Machine-learning estimates, not calculations

According to ML-estimated HSE06, a lithium–vacancy defect pair (LiAl–VAl) in wurtzite AlN [P6_3mc] (remark: shallow levels aren't counted) has an E(3-/4-) - E_VBM of 3.18 eV. According to surrogate HSE06, a copper–lithium defect pair (CuGa–LiGa) in zinc-blende GaAs [F-43m] has a binding energy E_b (energy released on pairing) for Cu(Ga) (q = 0) + Li(Ga) (q = 0) → (Cu(Ga)–Li(Ga)) (q = 0) of 0.44 eV. According to ML-HSE06, an iodine–indium defect pair (IO–InHf) in monoclinic HfO2 has a binding energy E_b (energy released on pairing) for I(O) (q = -1) + In(Hf) (q = -1) → (I(O)–In(Hf)) (q = -2) of 0.71 eV. At the ML-estimated HSE06 level, a copper–antimony defect pair (CuY–SbY) in bixbyite Y2O3 (remark: shallow levels aren't counted) shows an E(+/0) - E_VBM of 2.12 eV. According to ML-HSE06, a chlorine–germanium defect pair (ClO–GeAl) in alpha-Al2O3 [R-3c] has a binding energy E_b (energy released on pairing) for neutral pair from neutral constituents of 3.87 eV. According to ML-predicted HSE06, Ca on Zr's site next to interstitial Ni in monoclinic ZrO2 [P21/c] has a binding energy E_b (energy released on pairing) for n-type limit, E_F = E_c of 0.18 eV. According to estimated HSE06, a carbon–antimony defect pair (CSi–SbSi) in 4H-SiC has a binding energy E_b (energy released on pairing) for C(Si) (q = 0) + Sb(Si) (q = +1) + 2 e⁻ → (C(Si)–Sb(Si)) (q = -1) of 0.21 eV. According to ML-estimated HSE06, Mg on B's site next to Na on B's site in h-BN [P63/mmc] (remark: shallow levels aren't counted) has an E(2-/3-) - E_VBM of 4.31 eV. According to surrogate HSE06, a manganese–molybdenum defect pair (MnIn–MoIn) in c-In2O3 has a binding energy E_b (energy released on pairing) for neutral pair from neutral constituents of 0.15 eV. According to ML-estimated HSE06, a substitutional boron impurity complexed with an interstitial vanadium atom in Ge-I has a binding energy E_b (energy released on pairing) for neutral pair from neutral constituents of 1.11 eV. At the ML-predicted r2SCAN level, diffusion of interstitial chromium in Si2N2O [Cmc2_1] (orthorhombic, neutral charge state) shows a migration barrier of 0.29 eV. At the ML-r2SCAN level, diffusion of interstitial molybdenum in TiSrO3 [I4/mcm] (tetragonal, 4+ charge state) shows a migration barrier of 2.28 eV. According to ML-HSE06, a fluorine–sulfur defect pair (FN–SN) in wurtzite GaN has a binding energy E_b (energy released on pairing) for E_F = E_v + E_g/2 of -0.79 eV. At the ML-HSE06 level, an aluminum–scandium defect pair (AlGa–ScGa) in β-Ga2O3 shows a binding energy E_b (energy released on pairing) for neutral pair from neutral constituents of 0.02 eV. At the ML-estimated HSE06 level, a hafnium–tantalum defect pair (HfLa–TaLa) in A-type La2O3 (remark: shallow levels aren't counted) shows an E(+/0) - E_VBM of 4.78 eV. According to estimated HSE06, Ag on Si's site next to Ga on Si's site in diamond cubic Si [Fd-3m] has a binding energy E_b (energy released on pairing) for E_F = E_v + E_g/2 of 0.76 eV. According to estimated r2SCAN, diffusion of beryllium-site germanium via beryllium vacancies in BeO [P6_3mc] (wurtzite, 2- charge state) has a migration barrier of 2.24 eV. At the surrogate HSE06 level, Si on P's site next to interstitial Cl in zinc-blende GaP [F-43m] shows a binding energy E_b (energy released on pairing) for p-type limit, E_F = E_v of 0.9 eV. According to surrogate HSE06, Li on Hf's site next to W on Zr's site in HfZrO4 [Pc] (an ordered alloy) (remark: shallow levels aren't counted) has an E(3-/4-) - E_VBM of 5.21 eV. According to estimated HSE06, an antimony–titanium defect pair (SbMg–TiMg) in rock-salt MgO has a binding energy E_b (energy released on pairing) for Sb(Mg) (q = -1) + Ti(Mg) (q = 0) + e⁻ → (Sb(Mg)–Ti(Mg)) (q = -2) of 0.58 eV. According to ML-HSE06, an iron–magnesium defect pair (FeIn–MgZn) in ZnGaInO4 [P2/m] (ordered alloy) has a binding energy E_b (energy released on pairing) for Fe(In) (q = +1) + Mg(Zn) (q = 0) → (Fe(In)–Mg(Zn)) (q = +1) of 0.04 eV.